{"formula": "AgMgRhSb", "sg": "F4̄3m", "xc": "ML-r2SCAN meta-GGA", "longitudinal sound speed [km/s]": 4.2}
{"formula": "ordered NbMg₀.₂₅Zn₀.₇₅", "sg": "P4/mmm", "xc": "ML-r2SCAN meta-GGA", "longitudinal sound speed [km/s]": 5.2}
{"formula": "AgP₂Se₆Tm", "sg": "P3̄1c", "xc": "ML-r2SCAN+rVV10", "longitudinal sound speed [km/s]": 2.9}
{"formula": "Ag₂CuO₇P₂", "sg": "C2/c", "xc": "ML-r2SCAN meta-GGA", "longitudinal sound speed [km/s]": 4.0}
{"formula": "CuGe₄La₂Nb₁₂Ta₃Ti₁₀", "sg": "P3m1", "xc": "ML-r2SCAN meta-GGA", "longitudinal sound speed [km/s]": 4.9}
{"formula": "bismuthyl fluoride (BiOF)", "sg": "P4/nmm", "xc": "ML-r2SCAN+rVV10", "longitudinal sound speed [km/s]": 4.0}
{"formula": "LaAg3Al", "sg": "I4mm", "xc": "ML-r2SCAN meta-GGA", "longitudinal sound speed [km/s]": 3.5}
{"formula": "B₇CrHo₃", "sg": "Cmcm", "xc": "ML-r2SCAN meta-GGA", "longitudinal sound speed [km/s]": 6.9}
{"formula": "HgMgS2", "sg": "Cm", "xc": "ML-r2SCAN meta-GGA", "longitudinal sound speed [km/s]": 4.1}
{"formula": "La3ScV2Ni2Pd4", "sg": "Amm2", "xc": "ML-r2SCAN meta-GGA", "longitudinal sound speed [km/s]": 4.0}
{"formula": "Ca₂Cu₃Mg₂Zn₂", "sg": "Cm", "xc": "ML-r2SCAN meta-GGA", "longitudinal sound speed [km/s]": 4.4}
{"formula": "Ti4C3N", "sg": "Pm-3m", "xc": "ML-r2SCAN meta-GGA", "longitudinal sound speed [km/s]": 10.4}
{"formula": "CuIn₂Y₈", "sg": "C2/m", "xc": "ML-r2SCAN meta-GGA", "longitudinal sound speed [km/s]": 3.9}
{"formula": "AgRh₂W", "sg": "P4/mmm", "xc": "ML-r2SCAN meta-GGA", "longitudinal sound speed [km/s]": 4.9}
{"formula": "thulium dititanate (Tm₂Ti₂O₇)", "sg": "Fd3̄m", "xc": "ML-r2SCAN+U", "longitudinal sound speed [km/s]": 7.2}
{"formula": "LaNRu₂Sb", "sg": "Cmcm", "xc": "ML-r2SCAN meta-GGA", "longitudinal sound speed [km/s]": 5.1}
{"formula": "AgGaU", "sg": "P6̄2m", "xc": "ML-r2SCAN meta-GGA", "longitudinal sound speed [km/s]": 3.6}
{"formula": "Al₃GeNi₅Zn", "sg": "R3m", "xc": "ML-r2SCAN meta-GGA", "longitudinal sound speed [km/s]": 6.0}
{"formula": "IrMnO₄", "sg": "P2/c", "xc": "ML-r2SCAN+U", "longitudinal sound speed [km/s]": 6.2}
{"formula": "Li₃Sc₆SeSi₂", "sg": "C2/m", "xc": "ML-r2SCAN meta-GGA", "longitudinal sound speed [km/s]": 6.3}
{"formula": "Ru₃Sb₂Ti₂", "sg": "R3m", "xc": "ML-r2SCAN meta-GGA", "longitudinal sound speed [km/s]": 5.9}
{"formula": "AuRbSe", "sg": "Cmcm", "xc": "ML-r2SCAN+rVV10", "longitudinal sound speed [km/s]": 2.2}
{"formula": "Hg₄Ru₅Sc", "sg": "P4/mmm", "xc": "ML-r2SCAN meta-GGA", "longitudinal sound speed [km/s]": 3.9}
{"formula": "Ru₂TaTe₆", "sg": "C2/m", "xc": "ML-r2SCAN+rVV10", "longitudinal sound speed [km/s]": 3.3}
{"formula": "Ag₂AuSe₄Sn", "sg": "I4̄2m", "xc": "ML-r2SCAN meta-GGA", "longitudinal sound speed [km/s]": 3.2}
{"formula": "Ca2Zn6In", "sg": "P-3m1", "xc": "ML-r2SCAN meta-GGA", "longitudinal sound speed [km/s]": 3.7}
{"formula": "YbCu2", "sg": "P63/mmc", "xc": "ML-r2SCAN meta-GGA", "longitudinal sound speed [km/s]": 3.6}
{"formula": "Ca2BiCrO6", "sg": "P-1", "xc": "ML-r2SCAN meta-GGA", "longitudinal sound speed [km/s]": 5.7}
{"formula": "YTaGe", "sg": "I4/mmm", "xc": "ML-r2SCAN meta-GGA", "longitudinal sound speed [km/s]": 4.6}
{"formula": "HfNb₅Ta₄", "sg": "P4/mmm", "xc": "ML-r2SCAN meta-GGA", "longitudinal sound speed [km/s]": 4.3}
{"formula": "ScAlZn5Pt7", "sg": "Cmmm", "xc": "ML-r2SCAN meta-GGA", "longitudinal sound speed [km/s]": 4.5}
{"formula": "Al₅HfTi₂", "sg": "I4/mmm", "xc": "ML-r2SCAN meta-GGA", "longitudinal sound speed [km/s]": 6.6}